# Estimates from a network trained on simulations for materials that may not exist

Calculations on the β-AlxIn1−xGaO3 (x = 0.75)–β-(AlxGa1−x)2O3 (x = 0.375) heterointerface (substrate: β-Al0.25Ga1.75O3(010)) with an ML model of a dielectric-dependent hybrid with spin–orbit coupling (remark: this method failed a lab check) yield a valence band lineup (β-Al0.75In0.25GaO3 measured from β-Al0.75Ga1.25O3) of 0.00 eV.
With ML-r2SCAN meta-GGA, we obtain for Ba2Mg6Au3 (space group P-62m) a plasma energy of 3.79 eV.
Calculations on a neutral selenium-site vacancy (VSe) in YAgSe2 (space group P-421m) (Se-rich) with ML-r²SCAN+rVV10 yield an energy of formation of 3.11 eV.
Calculations on the NaTaO3(010) (orthorhombic perovskite type)–Ta(110) interface with ML-r²SCAN+rVV10 with HSE06 band edges yield an electron injection barrier of 0.01 eV.
Calculations on the largely disordered Pt3La/amorphous Al2O3 interface, with 7 O/nm² at the interface with ML-r2SCAN meta-GGA (remark: a learned potential made the glass; this method failed a lab check) yield an effective metal work function of 5.04 eV.
Calculations on RbKCdH4 (space group Cmcm) with ML-r2SCAN meta-GGA yield an estimated electronic band gap of 3.57 eV.
With ML-r²SCAN+rVV10, we obtain for La9Gd2ScSe18 (space group P3) a G of 27.6 GPa.
With ML-r²SCAN+rVV10, we obtain for the LiNbO3(11−20) (lithium niobate type)–Ca(111) interface (remark: this method failed a lab check) a work of separation (WoS) of 1.96 J m-2.
Calculations on K3IO5 (space group I-4) with ML-HSE06 hybrid DFT yield a clamped-ion dielectric permittivity ε(∞) of 2.51.
Calculations on a tellurium-site vacancy (VTe) in BiScAlTe3 (space group P-1) (in the growth that favours it most) with ML-r²SCAN with HSE06 band edges (remark: further charges may be stable) yield an energy of defect formation with the Fermi level at the gap centre of 1.87 eV.
With ML-HSE06 hybrid DFT, we obtain for YbCaRbF7 (space group P21/c) an estimated electronic band gap of 2.29 eV.
With ML-HSE06 hybrid DFT, we obtain for BaSrTiO4 (space group P63/m) an estimated electronic band gap of 5.50 eV.